Surrogate-model predictions for real and hypothetical materials.

## Ni2ZrSn (space group Fm-3m)
ML-r2SCAN results
bulk resistivity at room temperature: 54 μΩ·cm

## Ir4YCsGe2Si2 (space group P3m1, trigonal)
ML-r2SCAN results
bulk resistivity at room temperature: 22.7 μΩ·cm

## W24Bi2Sn2InLa (space group Pnnm, orthorhombic)
ML-r2SCAN results
bulk resistivity at room temperature: 33.9 μΩ·cm

## SnZnLa (space group P63/mmc, hexagonal)
ML-r2SCAN results
bulk resistivity at room temperature: 51 μΩ·cm

## AlZn8Ge2Pd2Rh8 (space group P-42m, tetragonal)
ML-r2SCAN results
bulk resistivity at room temperature: 7.7 μΩ·cm

## AlRu4Co3 (space group P2/m, monoclinic)
ML-r2SCAN results
bulk resistivity at room temperature: 36.0 μΩ·cm

## SnNi2Al6Ta2Sc (space group P-1, triclinic)
ML-r2SCAN results
bulk resistivity at room temperature: 35.6 μΩ·cm

## Co3Se2 (space group R32, rhombohedral)
ML-r2SCAN results
bulk resistivity at room temperature: 28.9 μΩ·cm

## Hf3ScTe4Se4 (space group P4/n)
ML-r2SCAN results
bulk resistivity at room temperature: 73 μΩ·cm

## SnMg (space group P213, cubic)
ML-r2SCAN results
bulk resistivity at room temperature: 27.0 μΩ·cm

## GaZnPtIr (space group P42mc, tetragonal)
ML-r2SCAN results
bulk resistivity at room temperature: 6.7 μΩ·cm

## SrSi2 (space group P63/mmc)
ML-r2SCAN results
bulk resistivity at room temperature: 27.8 μΩ·cm